Estimates, from a fitted model

For each compound: ML-estimated energy gap [eV]; ML-estimated ion-clamped dielectric constant; ML-estimated shear modulus [gigapascals]
NaSbSe1.8S0.2 (Fm-3m) 1.39 8.3 12.3
CsSnCl₁.₃I₁.₇ 1.73 5.4 8.0
K₂GdP₂S₇ (#5) 3.09 4.44 11.1
Sr₂CoSi₂S₆O 2.75 4.35 23.4
C(BrO₃)₂ 4.26 3.34 9.3
Na3Ta2AsSe11 1.56 6.3 11.0
Ce₉Si₆PbSe₂₄I₅ 1.97 5.8 18.3
Fe₄(ZrS₅)₃ 1.12 9.6 32.0
Ga₁.₆₄Sb₀.₃₆Se₀.₁₅ 0.76 18.6 26.9
CsCdAs (P63/mmc) 0.55 9.3 16.2
Ge₂Te₃ 1.02 13.0 10.9
ZnCd₂Te₃ 1.75 7.2 16.7
Na₂Ti₂Ge₀.₆Si₃.₄O₁₃ (#15) 3.67 3.31 63
K₂PCu₂S₄ 2.84 4.86 17.6
PH₉Pt₀.₉₅Pd₀.₀₅C₃Cl₂ 3.15 3.03 5.3
AgHgPS₄ 2.45 6.6 15.9
CuAl₀.₃Ga₀.₇O₂ (#166) 2.68 4.94 71
RuP0.02As1.98 0.81 19.2 110
SrK₂Sb₂O₇ 3.42 3.21 52
Bi₃ClS₄ 1.25 11.0 19.3
Ba₃GdGa₀.₁In₀.₉S₆ 2.97 5.5 26.0
SnS₀.₁₄Se₁.₈₆ 1.22 9.2 19.0
Na₂SiGa₂ 0.84 15.4 16.5
BiAs₀.₉P₀.₁O₄ 3.54 4.59 41.6
In₁.₅₆Ga₀.₄₄CuS₃.₅ 1.59 7.0 26.6
Mg0.71Mn0.29GeN2 3.16 4.57 79
Sr₁.₉Ca₀.₁NBr 2.38 4.32 31.1
AgHTeO₃ 3.28 4.27 13.8
Eu₀.₁₅Pb₀.₈₅Se₀.₃₅Te₀.₅S₀.₁₅ 0.58 17.8 22.5
ordered Ba₂SnTe₁.₅S₄.₅ 1.93 6.1 17.8
Na₆Sr₃Y₃FeS₁₂ 2.38 4.57 28.3
Al0.75In0.25As 2.10 8.8 38.4